Estimated by a model fitted to DFT

| Crystal | Space group | Case | Method | Remark | Result |
|---|---|---|---|---|---|
| 4H-SiC | P63mc | Ti substituting for Si and Cl substituting for C side by side | ML-estimated HSE06 | - | binding energy associated with Cl_C(+1) + Ti_Si(0) → Cl_C–Ti_Si(+1) 1.56 eV |
| wurtzite AlN | - | Mn_Al substitutional defect and Br occupying one N site on neighbouring sites | ML-HSE06 | shallow levels aren't counted | position of the +1/0 level above the VBM 4.74 eV |
| HfO2 | Pca21 | Sr on Hf's site next to W on Hf's site | ML-predicted HSE06 | - | binding energy when E_F lies at mid-gap 1.02 eV |
| Hf0.5Zr0.5O2 in hafnia's polar orthorhombic form, with Hf and Zr in alternate (001) planes | - | Ag on Hf's site next to Ti on Zr's site | ML-HSE06 | shallow levels aren't counted | 0/-1 thermodynamic level below the CBM 4.73 eV |
| sapphire (Al2O3) | - | substitutional P on the Al site directly beside the H interstitial | estimated HSE06 | shallow levels aren't counted | +3/+1 level, VBM-referenced 3.68 eV |
| diamond cubic silicon | Fd-3m | vanadium interstitial defect next to a vanadium interstitial defect | surrogate HSE06 hybrid DFT | - | complex binding energy (neutral pair from neutral constituents, positive = bound) 1.5 eV |
| monoclinic Ga2O3 | - | Re_Ga-S_O complex | ML-HSE06 | - | E_B (neutral) 0.09 eV |
| wurtzite GaN | - | arsenic replacing a nitrogen atom next to antimony on the gallium site | ML-predicted HSE06 | - | binding energy (positive if they attract) (between neutral defects) 0.01 eV |
| monoclinic ZrO2 | P21/c | Al_Zr-Ta_Zr pair | ML-predicted HSE06 | - | reaction energy gain for Al_Zr(-1) + Ta_Zr(0) → Al_Zr–Ta_Zr(-1) 0.09 eV |